Learned estimates of DFT results for real and hypothetical materials (not first-principles results):

[ML-r²SCAN] Cu5Au3 (space group C2/c), neutral Cu vacancy, Cu-rich: formation energy = 0.6 eV
[ML-r²SCAN] SiMnAl2 (space group P4mm): G = 101 GPa
[ML-r²SCAN] (001)-oriented HLa₂OPb surface (space group P4/nmm): WF = 3.5 eV
[ML-HSE06 with spin–orbit coupling] ZnSe/AlSb interface grown on GaAs(001) (remark: this method failed a lab check): band offset VBM(ZnSe) − VBM(AlSb) = -1.7 eV
[ML-r²SCAN] PrOS (space group Cmce), (100) surface (remark: 4f levels left out): VBM depth below vacuum = 5.8 eV
[ML-r²SCAN] a-Te₀.₄₉Si₀.₄₇As₀.₀₄ (remark: a learned potential made the glass): static relative permittivity = 12
[an ML model of a dielectric-dependent hybrid with spin–orbit coupling] CaZr0.25Hf0.75O3/YScO3 on SrHfO3(001) (remark: this method failed a lab check): band offset VBM(CaZr₀.₂₅Hf₀.₇₅O₃) − VBM(YScO₃) = -0.6 eV
[ML-r²SCAN] ZnSe(001) contacted by MoNi₄: energy per unit interface area = 1.4 J m-2
[ML-r2SCAN+U] Co2MnO5(OH) (space group Cm), (001) surface: VBM depth below vacuum = 6.1 eV
[ML-r²SCAN] Al₅Ca₁₂La₂ (space group Cm): E_f = -0.2 eV per atom
[ML-r²SCAN] amorphous Te61Ge20Co19 oxide (remark: a learned potential made the glass): static relative permittivity = 16
[an ML model of a learned potential] amorphous silicon lanthanum oxynitride (Si₀.₉₁La₀.₀₉O₁.₄₂₂N₀.₃₅₅): density ρ = 2.8 g cm⁻³
[ML-r²SCAN] InP(110) contacted by Cr: energy per unit interface area = 1.2 J m-2
[ML-r2SCAN+rVV10 with HSE06 band edges] I4/mcm KN₃(112)/Cmce Ba₅Sb₄(100): band offset VBM(KN₃) − VBM(Ba₅Sb₄) = -3.0 eV
[ML-HSE] Pb3GeO8 (space group P-3m1) (remark: without LO-TO splitting): top zone-centre optical mode = 679 cm^-1
[ML-r²SCAN] Li₄O₁₀Sr₄TiZr (space group P4): G = 59 GPa
[ML-r2SCAN+rVV10] single-layer WSi₂N₄ on a TaC(100) electrode: rigid work of separation = 0.4 J m-2
[ML-r²SCAN] F₅KNp (space group C2/c): high-frequency dielectric constant ε∞ (r2SCAN) = 2.3
[ML-r²SCAN] As₄Cu₉La₉Pt₂ (space group Cm): predicted energy gap = 0.0 eV
[ML-r2SCAN+rVV10] single-layer SnO on a Pt₃Sn(111) electrode: rigid work of separation = 1.9 J m-2
[ML-r²SCAN] (011̄3)-oriented PdRh₂ surface (space group P3̄m1): WF = 5.0 eV
[ML-r2SCAN with HSE06's shift] amorphous Ni82Zr11Si7 oxide (remark: a learned potential made the glass; this method failed a lab check): predicted Eg (Tauc) = 4.3 eV
[ML-r²SCAN] Ca₂O₉Si₃Sr (space group P1̄): bulk elastic modulus = 86 GPa
[ML-r²SCAN] Hf5Si3 on Si(110), with segregated Ca: energy per unit interface area = 0.7 J m-2
[ML-r2SCAN+rVV10] As₃Cd₄Na (space group P4/mmm) (remark: without LO-TO splitting): top zone-centre optical mode = 196 cm^-1
[ML-r²SCAN] (112)-oriented Ir₂SnZr surface (space group I4/mmm): WF = 4.2 eV
[ML-r2SCAN+rVV10] C₁₅H₁₄ClN₃Zn₅ (space group P1̄): predicted energy gap = 2.8 eV
[ML-r2SCAN with HSE06 band edges] Si(001) contacted by YRh₅, with interfacial Y (remark: this method failed a lab check): n-type Schottky barrier = 0.5 eV
[ML-r2SCAN+rVV10] Sb₃S₄ in bilayer form (remark: this method failed a lab check): work of separation W_sep = 0.33 J m-2
[ML-r2SCAN+rVV10, quasi-harmonic to first order] NbO₂Pb (space group P6₃/mmc): average linear CTE at 300 K (r2SCAN) = 8 ppm/°C
[ML-r2SCAN+rVV10] single-layer h-BN on a NiTe₂ electrode: rigid work of separation = 0.3 J m-2
[ML-r²SCAN] Pd2CuAg (space group P42mc): bulk elastic modulus = 155 GPa